Output of a DFT surrogate (not first-principles results):

Within ML-r²SCAN+rVV10, P4$_{2}$/mnm GeO$_{2}$(110) on a P$\bar{3}$m1 La$_{2}$O$_{2}$Se(0001) substrate (remark: this method failed a lab check) is found to have a work of separation of 1.1 J/m². Im$\bar{3}$m Fe(100) on a Pnnm InS(010) substrate was studied in ML-r²SCAN+rVV10 (remark: this method failed a lab check), where its work of separation equals 2.3 J/m². Within ML-r²SCAN+rVV10, F$\bar{4}$3m BN(100) on a Cmc2$_{1}$ Zn$_{2}$PN$_{3}$(100) substrate (remark: this method failed a lab check) is found to have a work of separation of 2.9 J/m². Within ML-r²SCAN+rVV10, Fd$\bar{3}$m YIr$_{2}$(110) on an Im$\bar{3}$m Mo(110) substrate (remark: this method failed a lab check) is found to have a work of separation of 4.8 J/m².